Compound & Space group & Method & Static k value \\
\hline
Mo₃Na₂Ni₂O₁₂ & C2/c & ML-r²SCAN+U, with HSE06's ε∞ & 7.6 \\
CuZrF₆·4H₂O & P2₁/c & ML-r²SCAN+rVV10 and HSE06 & 6.23 \\
GdSn22SbO48 & Cmm2 & ML-r²SCAN, with PBEsol's ε∞ & 12.7 \\
As₃O₉Tl & C222₁ & ML-r²SCAN & 9.6 \\
CdMg₃Te₄ & I4̄2m & ML-r²SCAN and r²SCAN+rVV10 & 8.0 \\
F₅ISc₂ & Pbam & ML-r²SCAN & 8.5 \\
AgMnO₈S₂ & C2/m & ML-r²SCAN+U and HSE06 & 8.9 \\
Br₆O₁₈Rb₂Zr & R3̄ & ML-r²SCAN & 9.1 \\
BaY2TiO6 & P63/mcm & ML-r²SCAN & 19.4 \\
CeO₂Rb & P2₁/c & ML-r²SCAN+U and HSE06 & 13.9 \\
rubidium antimonide & P6₃/mmc & ML-r²SCAN and r²SCAN+rVV10 & 11.3 \\
Ba₃Mn₄O₁₃V₂ & Cm & ML-r²SCAN+U and HSE06 & 15.2 \\
NiSnF6 & R-3 & ML-PBEsol+U & 5.18 \\
MgN₆Ra₄Si₂ & Fddd & ML-r²SCAN & 23.6 \\
Ni3TeO6-type FeMn₂O₆W & - & ML-r²SCAN+U and HSE06 & 24.8 \\
As₂O₉Si₃ & P6₃/m & ML-r²SCAN and r²SCAN+rVV10 & 5.59 \\
BeF₅MgNa & C2/c & ML-r²SCAN & 6.37 \\
SbSe₈Sn₂Y₃ & C2/m & ML-r²SCAN+rVV10 & 39.6 \\
barium hexafluorophosphate & P4̄m2 & ML-r²SCAN and r²SCAN+rVV10 & 4.13 \\
Bi₂NiO₄ & I4₁/amd & ML-r²SCAN and HSE06 & 26.5 \\
K2MnGeO4 & P21 & ML-r²SCAN+U and HSE06 & 8.3 \\
Cs3CaCd2F9 & P-3m1 & ML-r²SCAN & 8.3 \\
Ga₆K₂Li₁₀P₁₂Zn₃ & P3m1 & ML-HSEsol & 14.3 \\
CrTa3(AsO4)6 & R3 & ML-r²SCAN+U and HSE06 & 10.6 \\